Learned estimates of DFT results for possibly hypothetical materials.

formula & symmetry & case & theory & surface energy γ [J m⁻²] \\
\hline
Ti$_3$W$_5$Pt$_2$(105) & P4/mmm, tetragonal & - & ML-DFT (r2SCAN) & 2.7 \\
AgZn2AlSe4 & I-4 & (121) surface & ML-r2SCAN+rVV10 & 0.6 \\
Ir$_2$CoBe(100) & Cmcm, orthorhombic & - & ML-DFT (r2SCAN) & 2.5 \\
Be$_2$Ge$_2$As$_3$P(20$\bar{1}$) & C2, monoclinic & - & ML-DFT (r2SCAN) & 1.0 \\